The numbers that follow are not calculations or measurements: all are machine-learned estimates of what the specified method would give. Some random noise has been added.

For the film-substrate work of separation (including relaxation, with the impurity remaining on the surface where it is more stable) for an overlayer of Cr(110) on B-terminated ScB2(11-21) with an amount of Si equivalent to 0.57 ML at the buried interface (remark: not checked against measurements), the estimated r2SCAN value is 3.0 J/m^2.
Note on a substitutional fluorine impurity at the oxygen site next to a substitutional carbon impurity at the oxygen site (FO–CO) in α-tin(II) oxide (P4/nmm): complex binding energy (neutral pair from neutral constituents, positive if bound) with estimated HSE06 is about 0.9 eV.
At the estimated r2SCAN level, the interfacial dopant segregation energy for the Ru interstitial at the interface of Ge(001) with an overlayer of Hf3Rh5 (relaxed from COD 1523697) (remark: an idealized interface) is about -2.78 eV.
For the binding energy of the complex for neutral defects (energy released on pairing) for the Ba_Ge–Zr_Ge center in Ge, the estimated HSE06 value is about 2.3 eV.
Note on a pair made of interstitial Fe and a Pd-for-Cu substitution (Fe_i–Pd_Cu) in cuprous oxide (Pn-3m): Eb (positive if bound) for neutral pair from neutral constituents with estimated HSE06 is 1.00 eV.
For a system consisting of Zn(0001) bonded to LaScO3(100) with a sheet density of 7.3e14 B atoms per cm² in between (remark: this method failed a lab check: a work of adhesion's change between two substrates), the estimated r²SCAN+rVV10 relaxed adhesion energy (work per area to split the interface, minimized over which surface keeps the impurity) is 0.9 J/m^2.
Estimated r2SCAN segregation energy for TiRh3 (relaxed from COD 1537861) on Si(001) with interstitial O at the interface (remark: an idealized interface): -0.9 eV.
Estimated HSE06 binding energy (positive if they attract) (between neutral defects) for a ruthenium–gold defect pair (Ru(i)–Au(i)) in elemental silicon-I: 0.53 eV.
Density functional theory with estimated HSE06 puts the overall cluster binding energy (all species neutral, positive when more stable than the fully separated parts) for a single NMg2V defect in α-germanium at about 4.2 eV.
If estimated HSE06 is used for the Al2SeV complex in Si (remark: all defects neutral), the resulting cumulative binding energy is 5.2 eV.
System: Ag(001) on ZnO(10-10) with 2.0e14 Mn atoms per square centimetre trapped beneath the film (remark: not checked against measurements); functional: estimated r2SCAN; work of separation: 1.12 J/m^2.
The entry for the Ti interstitial placed at the a-Sc0.8Y0.2O1.5-on-Si(001) interface (remark: an idealized interface; a learned potential made the glass) records the estimated r2SCAN dopant segregation energy as -0.4 eV.
Applied to Cu on Be's site next to interstitial Cu in wurtzite BeO (P63mc), estimated HSE06 gives the pairing energy for neutral defects (energy cost of separating the pair) as 6.6 eV.
In the estimated r2SCAN description of one B atom in an interstitial position at the interface that Ge(110) forms with GdSi (remark: an idealized interface), the interfacial dopant segregation energy is -3.8 eV.
Based on estimated HSE06, the complex binding energy for neutral pair from neutral constituents (positive = bound) for a pair made of a Sb-site vacancy and Nb in an interstitial position in Ga1 Sb1 is estimated at 2.4 eV.
Within the estimated r2SCAN approximation, the segregation energy (dopant energy at the best interface site minus that inside the semiconductor) for Nb3Ge on Si(111) with As at a site normally held by Si at the interface (remark: an idealized interface) takes the value -1.2 eV.
The predicted E$_{bind}$ (positive if bound) for neutral defects for a pair made of a substitutional Be dopant and a substitutional Te dopant (Be$_{Ge}$–Te$_{Ge}$) in diamond-cubic germanium (Fd$\bar{3}$m), using estimated HSE06, is 2.2 eV.
